crystal	theory	remark	hole barrier from the first layer into the second [eV]
interface of β-(InxGa1−x)2O3 (x = 0.125) with β-(AlxGa1−x)2O3 (x = 0.625) (substrate: β-Ga2O3(−201))	an ML model of a dielectric-dependent hybrid with spin–orbit coupling	this method failed a lab check	0.41
SrTiO3/Sr0.5Pb0.5HfO3 on KTa0.25Nb0.75O3(001)	an ML model of a dielectric-dependent hybrid with spin–orbit coupling	this method failed a lab check	-0.50
interface of AgTaO3 with YxBi1−xScO3 (x = 0.5) (substrate: KNbO3(001))	an ML model of a dielectric-dependent hybrid with spin–orbit coupling	this method failed a lab check	-0.30
interface of β-AlInxGa1−xO3 (x = 0.5) with β-AlxIn1−xGaO3 (x = 0.5) (substrate: β-Al0.25In0.5Ga1.25O3(010))	an ML model of a dielectric-dependent hybrid with spin–orbit coupling	this method failed a lab check	-0.25
interface of β-AlInxGa1−xO3 (x = 0.5) with β-(AlxIn1−x)2O3 (x = 0.75) (substrate: β-Al0.25Ga1.75O3(010))	an ML model of a dielectric-dependent hybrid with spin–orbit coupling	this method failed a lab check	0.20
NaTa0.25Sb0.75O3/KTaO3 on LSAT(001)	an ML model of a dielectric-dependent hybrid with spin–orbit coupling	this method failed a lab check	-0.52
interface of PbSnO3 with LaScO3 (substrate: SrZr0.75Ge0.25O3(001))	an ML model of a dielectric-dependent hybrid with spin–orbit coupling	this method failed a lab check	0.54
interface of LaScO3 with SrSnO3 (substrate: PrScO3(001))	an ML model of a dielectric-dependent hybrid with spin–orbit coupling	this method failed a lab check	0.65